Within ML-r²SCAN, trigonal GaHgRbCl6 (P312) is found to have a predicted lowest direct bandgap including spin-orbit interaction of 3.28 eV.

Within ML-r²SCAN, orthorhombic AuYOTe (Cmme) is found to have a predicted lowest direct bandgap including spin-orbit interaction of 0.63 eV.

C12H11N5O6S (P-1) was studied in ML-r2SCAN+rVV10, where its predicted lowest direct bandgap including spin-orbit interaction equals 2.21 eV.

Within ML-HSE06, rhombohedral HfY3RbK2Se8 (R-3m) is found to have a predicted lowest direct bandgap including spin-orbit interaction of 2.37 eV.

Within ML-r²SCAN, rhombohedral RbYS2O8 (R-3) is found to have a predicted lowest direct bandgap including spin-orbit interaction of 6.39 eV.

Within ML-HSE06, Sr2ZrO4 (Pbam) is found to have a predicted lowest direct bandgap including spin-orbit interaction of 5.18 eV.

CaHfWO6 (P-31c) was studied in ML-HSE06, where its predicted lowest direct bandgap including spin-orbit interaction equals 4.92 eV.

Within ML-HSE06, triclinic Nb2Rb4Se11 (P-1) is found to have a predicted lowest direct bandgap including spin-orbit interaction of 2.00 eV.

Within ML-r²SCAN, cubic InBiSrCaO6 (F-43m) is found to have a predicted lowest direct bandgap including spin-orbit interaction of 1.12 eV.

Within ML-r²SCAN, CsNa6LaNb2Ag2O11 (P2) is found to have a predicted lowest direct bandgap including spin-orbit interaction of 2.70 eV.

RbKNa2I4 (P2/m) was studied in ML-HSE06, where its predicted lowest direct bandgap including spin-orbit interaction equals 4.41 eV.

Within ML-r2SCAN+rVV10, trigonal Mg2BaSb2 (P-3m1) is found to have a predicted lowest direct bandgap including spin-orbit interaction of 1.57 eV.

triclinic S28H20Cl2F10P2Pt (P-1) was studied in ML-r2SCAN+rVV10, where its predicted lowest direct bandgap including spin-orbit interaction equals 2.27 eV.

Within ML-HSE06, triclinic Ce4Se3S4O (P-1) is found to have a predicted lowest direct bandgap including spin-orbit interaction of 0.88 eV.

monoclinic Pb2NaIO6 (C2/m) was studied in ML-HSE06, where its predicted lowest direct bandgap including spin-orbit interaction equals 3.97 eV.

Within ML-HSE06, RbIBr2 (P21/c) is found to have a predicted lowest direct bandgap including spin-orbit interaction of 2.96 eV.

Within ML-HSE06, monoclinic AgGaAl2Li2S6 (P21/c) is found to have a predicted lowest direct bandgap including spin-orbit interaction of 3.82 eV.

trigonal AcRb3As2O6 (P-3m1) was studied in ML-HSE06, where its predicted lowest direct bandgap including spin-orbit interaction equals 4.93 eV.

Within ML-HSE06, Rb12Bi4Pt3 (Amm2) is found to have a predicted lowest direct bandgap including spin-orbit interaction of 0.54 eV.

Within ML-r2SCAN+rVV10, Ta2ORu4I10 (P-1) is found to have a predicted lowest direct bandgap including spin-orbit interaction of 0.70 eV.

triclinic AgFeYRbO4 (P-1) was studied in ML-r²SCAN, where its predicted lowest direct bandgap including spin-orbit interaction equals 2.28 eV.

Within ML-r2SCAN+rVV10, cubic BaSiS3 (P213) is found to have a predicted lowest direct bandgap including spin-orbit interaction of 3.38 eV.

monoclinic IrInS3 (C2/m) was studied in ML-HSE06, where its predicted lowest direct bandgap including spin-orbit interaction equals 1.86 eV.

PbLuCuSe3 (Pnma) was studied in ML-HSE06, where its predicted lowest direct bandgap including spin-orbit interaction equals 1.77 eV.